ML estimates for materials that may not exist.

- TiRhAs (space group Pnma, no. 62): ML-r2SCAN average interband dielectric loss factor ε″ over the 800–2500 nm band 37.3
- FeRh4AgHf2 (space group I4/mcm): ML-r2SCAN average interband dielectric loss factor ε″ over the 800–2500 nm band 31.2
- La8PtGa2 (space group C2/m): ML-r2SCAN average interband dielectric loss factor ε″ over the 800–2500 nm band 50.9
- Ca4GeSnC2 (space group Amm2): ML-r2SCAN average interband dielectric loss factor ε″ over the 800–2500 nm band 9.4
- Ti₆Pb₂Si (space group P6̄2m, no. 189): ML-r2SCAN average interband dielectric loss factor ε″ over the 800–2500 nm band 37.4
- Rh₂NbGe (space group I4/mmm, no. 139): ML-r2SCAN average interband dielectric loss factor ε″ over the 800–2500 nm band 30.9
- V₁₂ZnGe₅C₄ (space group P6₄22, no. 181): ML-r2SCAN average interband dielectric loss factor ε″ over the 800–2500 nm band 43.7
- La₅ScCu₆ (space group Immm, no. 71): ML-r2SCAN average interband dielectric loss factor ε″ over the 800–2500 nm band 29.8
- Y5HfAs6 (space group C2/m): ML-r2SCAN average interband dielectric loss factor ε″ over the 800–2500 nm band 2.6
- Zn4PtAg5 (space group C2/m): ML-r2SCAN average interband dielectric loss factor ε″ over the 800–2500 nm band 35.2
- Zr₁₆Al₄Ni₉Au₃ (space group C222, no. 21): ML-r2SCAN average interband dielectric loss factor ε″ over the 800–2500 nm band 47.2
- ordered Zr₀.₅Ti₂.₅Co (space group I4/mmm, no. 139): ML-r2SCAN average interband dielectric loss factor ε″ over the 800–2500 nm band 43.7
- YMgAgZn (space group F-43m): ML-r2SCAN average interband dielectric loss factor ε″ over the 800–2500 nm band 32.5
- YAg₄Al₈ (space group Pmm2, no. 25): ML-r2SCAN average interband dielectric loss factor ε″ over the 800–2500 nm band 56.6
- CePbOS₂ (space group P4/nmm, no. 129): ML-r2SCAN average interband dielectric loss factor ε″ over the 800–2500 nm band 4.9
- NbMoO₂ (space group P2₁/c, no. 14): ML-r2SCAN+U average interband dielectric loss factor ε″ over the 800–2500 nm band 17.9
- Ti₂Ag₅Zn₄ (space group C2/m, no. 12): ML-r2SCAN average interband dielectric loss factor ε″ over the 800–2500 nm band 40.8
- Ca₂LaHf₂In₃Pt₅ (space group R3m, no. 160): ML-r2SCAN average interband dielectric loss factor ε″ over the 800–2500 nm band 30.1
- ScV₃ (space group Immm, no. 71): ML-r2SCAN average interband dielectric loss factor ε″ over the 800–2500 nm band 36.4
- TmCr₂Cu₂C (space group I4cm, no. 108): ML-r2SCAN average interband dielectric loss factor ε″ over the 800–2500 nm band 34.1
- Mg₄Zr₅Sb₄ (space group R3m, no. 160): ML-r2SCAN average interband dielectric loss factor ε″ over the 800–2500 nm band 26.7
- Hf3Zr3FeBi2 (space group P-62m): ML-r2SCAN average interband dielectric loss factor ε″ over the 800–2500 nm band 30.6
- EuMg₂GeAs₃ (space group P3̄1m, no. 162): ML-r2SCAN average interband dielectric loss factor ε″ over the 800–2500 nm band 6.7
- Ru₃Sb₄ (space group P6₃/m, no. 176): ML-r2SCAN average interband dielectric loss factor ε″ over the 800–2500 nm band 23.6
- Hf₂GaSb (space group R3̄m, no. 166): ML-r2SCAN average interband dielectric loss factor ε″ over the 800–2500 nm band 29.7
- LaCo4B (space group P6/mmm): ML-r2SCAN average interband dielectric loss factor ε″ over the 800–2500 nm band 43.4
- Ti₉In₂Sn₉Rh₄ (space group P4mm, no. 99): ML-r2SCAN average interband dielectric loss factor ε″ over the 800–2500 nm band 37.2
- Rh₄Au₂B₃ (space group Amm2, no. 38): ML-r2SCAN average interband dielectric loss factor ε″ over the 800–2500 nm band 30.2
- YScPtNi (space group Amm2, no. 38): ML-r2SCAN average interband dielectric loss factor ε″ over the 800–2500 nm band 34.5
- Cr₂PtRu₃ (space group Cmmm, no. 65): ML-r2SCAN average interband dielectric loss factor ε″ over the 800–2500 nm band 71.2
- HoTi2In4 (space group I4/mmm): ML-r2SCAN average interband dielectric loss factor ε″ over the 800–2500 nm band 28.6
- La5Be6In12Ni11Rh3 (space group P4/nmm): ML-r2SCAN average interband dielectric loss factor ε″ over the 800–2500 nm band 36.8